Machine-learning estimates, not calculations

| formula | method | remark | ideal work of separation [J m⁻²] |
|---|---|---|---|
| Fd-3m YIr2(111) on Fm-3m LuS(100) | estimated r2SCAN+rVV10 | - | 2.35 |
| P4/mmm PdHg(101) on P-3m1 HfS2(0001) | estimated r2SCAN+rVV10 | this method failed a lab check: work of separation | 0.64 |
| TaN(10-11) (P-62m) grown on ScVO₄(100) | estimated r2SCAN+rVV10 | this method failed a lab check: work of separation | 1.75 |
| NiGe(101) grown on YIr₂(110) | estimated r2SCAN+rVV10 | - | 3.76 |
| AlSb(110) grown on Ba₂PbO₄(110) | estimated r2SCAN+rVV10 | - | 1.9 |
| Li(110) grown on TmOI(001) | estimated r2SCAN+rVV10 | this method failed a lab check: work of separation | 0.72 |
| I41/a CaZnF4(101) on I-42d CuAlS2(101) | estimated r2SCAN+rVV10 | - | 1.35 |
| YMg(111) grown on PtCoO₂(0001) | estimated r2SCAN+rVV10 | - | 5.76 |